Estimated by a model fitted to DFT

hexagonal La2O3 in P-3m1, Zr on La's site next to interstitial Mn
functional: ML-hybrid DFT (HSE06)
binding energy of the complex for Zr_La⁻¹ + Mn_i⁻¹ -> (Zr_La–Mn_i)⁻² (positive if bound): 0.66 eV

alpha-quartz GeO2 in P3121, Mn on Ge's site next to interstitial Li
functional: estimated hybrid DFT (HSE06)
binding energy of the complex for neutral defects (positive if bound): 2.76 eV

α-BeO, (As_O + Ta_Be) complex
functional: surrogate hybrid DFT (HSE06)
binding energy of the complex for neutral defects (positive if bound): 5.58 eV

monoclinic ZrO2, (Ba_Zr + Ca_Zr) complex
functional: estimated hybrid DFT (HSE06)
binding energy of the complex for Ba_Zr⁻² + Ca_Zr⁻² -> (Ba_Zr–Ca_Zr)⁻⁴ (positive if bound): -0.45 eV

β-Ga2O3, (S_O + Cl_i) complex
functional: ML-estimated hybrid DFT (HSE06)
binding energy of the complex for S_O⁰ + Cl_i⁻¹ -> (S_O–Cl_i)⁻¹ (positive if bound): 0.23 eV

rhombohedral LaAlO3 in R-3c, Be on Al's site next to interstitial F
functional: estimated hybrid DFT (HSE06)
binding energy of the complex for Fermi level in the middle of the gap (positive if bound): 0.13 eV

zinc-blende Si0.5Ge0.5, (Ca_Si + H_i) complex, alloy in an ordered configuration
functional: ML-predicted hybrid DFT (HSE06)
binding energy of the complex for Ca_Si⁰ + H_i⁺¹ -> (Ca_Si–H_i)⁺¹ (positive if bound): 0.92 eV

Si, C at a substitutional site next to the vanadium interstitial
functional: ML-estimated hybrid DFT (HSE06)
binding energy of the complex for C_Si⁰ + vanadium_i⁰ -> (C_Si–vanadium_i)⁰ (positive if bound): 0.26 eV